Estimated by a model fitted to DFT

We ran surrogate hybrid DFT (HSE06) on Mn on Mo's site next to interstitial Cr in 2H-MoS2 in P63/mmc and found that its association energy ((Mn_{Mo}-Cr_{i})[0] from Mn_{Mo}[-] + Cr_{i}[+], positive if bound) is 0.92 eV. We ran estimated hybrid DFT (HSE06) on the (Mn_{i} + Li_{i}) complex in 4H-SiC and found that its association energy ((Li_{i}-Mn_{i})[2+] from Li_{i}[+] + Mn_{i}[+], positive if bound) is 0.22 eV. When As on Y's site next to Se on O's site in cubic Y2O3 in Ia-3 is calculated with ML-predicted hybrid DFT (HSE06), the association energy ((As_{Y}-Se_{O})[5+] from As_{Y}[2+] + Se_{O}[3+], positive if bound) is 0.2 eV. When the (F_{i} + Nb_{Ga}) complex in gallium nitride (GaN) is calculated with ML-predicted hybrid DFT (HSE06), the association energy ((Nb_{Ga}-F_{i})[+] from Nb_{Ga}[2+] + F_{i}[-], positive if bound) is 1.36 eV. When the (Cu_{i} + Se_{As}) complex in gallium arsenide (GaAs) is calculated with ML-predicted hybrid DFT (HSE06), the association energy (E_F at the VBM, positive if bound) is -0.3 eV. When Mn on Hf's site next to interstitial Mn in HfZrO4 in Pc (an ordered alloy) is calculated with ML-estimated hybrid DFT (HSE06) (remark: shallow levels aren't counted), the transition level (5+/4+) above E_v is 0.55 eV. We ran estimated hybrid DFT (HSE06) on the (Cl_{i} + Y_{Ge}) complex in alpha-quartz GeO2 in P3121 (remark: shallow levels aren't counted) and found that its acceptor ionization energy (0/-) is 4.11 eV. We ran estimated hybrid DFT (HSE06) on the (C_{i} + Sb_{In}) complex in bixbyite In2O3 and found that its association energy (E_F at midgap, positive if bound) is -2.02 eV. We ran ML-predicted hybrid DFT (HSE06) on the (Ni_{i} + Sn_{Zr}) complex in monoclinic ZrO2 in P21/c (remark: shallow levels aren't counted) and found that its double donor level (2+/+) above E_v is 2.2 eV. When the (Be_{i} + Na_{Hf}) complex in m-HfO2 is calculated with ML-predicted hybrid DFT (HSE06), the association energy (neutral pair from neutral constituents, positive if bound) is 7.78 eV. We ran ML-predicted hybrid DFT (HSE06) on the (Cl_{O} + As_{O}) complex in magnesium oxide (MgO) (remark: shallow levels aren't counted) and found that its donor level (+/0) above E_v is 2.75 eV. We ran surrogate hybrid DFT (HSE06) on the (Mo_{Ga} + C_{Ga}) complex in monoclinic Ga2O3 and found that its association energy (neutral pair from neutral constituents, positive if bound) is 0.35 eV. When the (Zr_{Si} + Ca_{Si}) complex in β-Si3N4 is calculated with surrogate hybrid DFT (HSE06), the association energy ((Ca_{Si}-Zr_{Si})[+] from Ca_{Si}[+] + Zr_{Si}[0], positive if bound) is 0.44 eV. When the (Li_{i} + V_{Si}) complex in zinc-blende Si0.5Ge0.5 (an ordered alloy) is calculated with estimated hybrid DFT (HSE06) (remark: shallow levels aren't counted), the donor level (+/0) above E_v is 0.02 eV. When Ti migration by the vacancy mechanism in ZnTe in F-43m (zinc-blende, on Zn's site, paired with a vacancy of Zn, charge -3) is calculated with ML-estimated DFT (r2SCAN), the migration barrier is 1.47 eV. We ran surrogate hybrid DFT (HSE06) on the (V_{O} + Li_{Al}) complex in sapphire (Al2O3) (remark: shallow levels aren't counted) and found that its double donor level (2+/+) above E_v is 0.57 eV. We ran estimated DFT (r2SCAN) on interstitial Pt diffusion in scandium oxide (Sc2O3) in Ia-3 (bixbyite, doubly positive) and found that its migration barrier is 1.78 eV. When Zn on Al's site next to interstitial Na in wurtzite AlN in P63mc is calculated with ML-hybrid DFT (HSE06) (remark: shallow levels aren't counted), the donor level (+/0) above E_v is 0.34 eV. We ran estimated DFT (r2SCAN) on migration of the Be_{Si}–V_{Si} pair in Si (doubly negative) and found that its migration barrier is 1.77 eV. When interstitial As diffusion in lithium tantalum oxide (LiTaO3) in R3c (rhombohedral, singly negative) is calculated with ML-predicted hybrid DFT (HSE06), the migration barrier is 0.75 eV. When Na on Ti's site next to Re on Ti's site in anatase TiO2 in I41/amd is calculated with ML-estimated hybrid DFT (HSE06) (remark: shallow levels aren't counted), the acceptor ionization energy (0/-) is 3.01 eV. When the (Cl_{i} + B_{Al}) complex in aluminum arsenide (AlAs) is calculated with ML-hybrid DFT (HSE06), the association energy (E_F at the VBM, positive if bound) is 0.5 eV. When the (V_{Zn} + K_{In}) complex in indium gallium zinc oxide (InGaZnO4) in P2/m (an ordered alloy) is calculated with ML-predicted hybrid DFT (HSE06), the association energy ((K_{In}-V_{Zn})[0] from K_{In}[-] + V_{Zn}[+], positive if bound) is 1.83 eV. We ran estimated hybrid DFT (HSE06) on the (Zr_{B} + S_{N}) complex in c-BN (remark: shallow levels aren't counted) and found that its double donor level (2+/+) above E_v is 3.34 eV.